Estimates for ideal, clean interfaces

the LaZn (111)/VIr3 (111) interface was studied in ML-predicted r2SCAN+rVV10, where its work of separation equals 3.5 J m⁻². Within ML-predicted r2SCAN+rVV10, the Ca4As2O (001)/CuBS2 (101) interface is found to have a work of separation of 1.4 J m⁻². Within ML-predicted r2SCAN+rVV10, the Tc (10-11)/VB2 (10-11) interface is found to have a work of separation of 4.6 J m⁻². Within ML-predicted r2SCAN+rVV10, the V2AlC (0001)/Cs2S (100) interface (remark: this method failed a lab check: work of separation) is found to have a work of separation of 0.6 J m⁻². Within ML-predicted r2SCAN+rVV10, Im-3m V(100) on Fd-3m PrPt2(111) is found to have a work of separation of 3.5 J m⁻². the Mo (110)/CoSi2 (110) interface was studied in ML-predicted r2SCAN+rVV10, where its work of separation equals 4.8 J m⁻². the Tb (10-10)/TiAl (101) interface was studied in ML-predicted r2SCAN+rVV10, where its work of separation equals 2.7 J m⁻². the LiO (10-10)/Ca2Ge (001) interface was studied in ML-predicted r2SCAN+rVV10, where its work of separation equals 2.5 J m⁻².